A fitted model's guesses for known or invented materials.

When amorphous Co59B22Ni19 is calculated with ML-r2SCAN (remark: a learned potential made the glass), the formation energy per atom is 0.02 eV per atom.
We ran ML-r2SCAN+rVV10 on amorphous Hf10Te75Se15 (remark: a learned potential made the glass) and found that its formation energy per atom is -0.10 eV per atom.
We ran ML-r2SCAN+rVV10 on amorphous Sb nitride (remark: a learned potential made the glass) and found that its formation energy per atom is 0.07 eV per atom.
We ran ML-r2SCAN+rVV10 on amorphous SbSeS (atomic ratio Sb:Se:S = 22:74:4) (remark: a learned potential made the glass) and found that its formation energy per atom is -0.03 eV per atom.
We ran ML-r2SCAN on amorphous CoTiB (atomic ratio Co:Ti:B = 61:6:33) (remark: a learned potential made the glass) and found that its formation energy per atom is -0.10 eV per atom.
We ran ML-r2SCAN+rVV10 on amorphous GaSiTe (atomic ratio Ga:Si:Te = 29:38:33) (remark: a learned potential made the glass) and found that its formation energy per atom is -0.03 eV per atom.
We ran ML-r2SCAN+rVV10 on amorphous SiCN:H (38 at.% Si, 8 at.% C, 28 at.% N and 26 at.% H, 2.725 g/cc) (remark: a learned potential made the glass) and found that its formation energy per atom is -0.48 eV per atom.
When amorphous Al–Si–Ca–O–N (27.4 at.% Al, 8.9 at.% Si, 5.9 at.% Ca, 43.9 at.% O and 13.9 at.% N) is calculated with ML-r2SCAN+rVV10 (remark: a learned potential made the glass), the formation energy per atom is -2.71 eV per atom.